Machine-learning estimates, not calculations

## cubic RuAl(110) on an orthorhombic Zn2SnO4(001) [spinel (100)] substrate
ML-r2SCAN+rVV10 results
remark: this method failed a lab check: work of separation
ideal work of separation: 1.9 J m-2

## orthorhombic Co2Si(001) on a rhombohedral AgScO2(0001) substrate
ML-r2SCAN+rVV10 results
remark: this method failed a lab check: work of separation
ideal work of separation: 2 J m-2

## P42/mnm CrO2(100) on Cmce Ga(111)
ML-r2SCAN+rVV10 results
ideal work of separation: 1.6 J m-2

## TiSi2(010) [Cmcm] on a B2 TbMg(110) substrate
ML-r2SCAN+rVV10 results
ideal work of separation: 2.6 J m-2